# Estimates from a network trained on simulations for possibly hypothetical materials

lanthanum disilicate (C2/m), N replacing O | ML-r2SCAN with HSE06 band edges (remark: further charges may be stable) | acceptor ionization energy (0/−): 2.46 eV
V12ReOs3 (Pm-3m), (110) surface | ML-r2SCAN | surface energy: 3.44 J/m²
a-Si27As50Te23 | an ML model of a learned potential | mass density ρm: 4.33 g/cm³
In2ZnCa3 (Cmmm) | ML-r2SCAN | elastic shear modulus: 22.8 GPa
SnIn4Cd4Se3S5 (Pa-3) | ML-r2SCAN | optical permittivity ε_opt: 7.61
CaCrO4(100)/cubic ZrO2(111) heterojunction | ML-r2SCAN+rVV10 with HSE06 band edges | valence-band offset (CaCrO4 minus ZrO2): -0.98 eV
Ga5Bi3O12 (Ia-3d), Si replacing Ga | ML-r2SCAN with HSE06 band edges (remark: further charges may be stable) | (+/0) charge transition level above the VBM: 3.92 eV
PtRuBaGe2 (I-4m2) | ML-r2SCAN | elastic shear modulus: 48.1 GPa
Ga8SbAs7 (Pmm2), N on As's site | ML-r2SCAN+rVV10 with HSE06 band edges (remark: further charges may be stable) | (+/0) charge transition level above the VBM: 0.01 eV
ordered Hg0.5Zn0.5Te (Ibam) | ML-r2SCAN and r2SCAN+rVV10 | optical permittivity ε_opt: 9.8
Co2ScP2 (P-3m1) | ML-HSE06 | estimated band gap Eg: 0.00 eV
P63/mmc Ru(10-10) on R-3c Ga2O3(0001) | ML-r2SCAN+rVV10 with HSE06 band edges (remark: this method failed a lab check) | ΦBn: 1.30 eV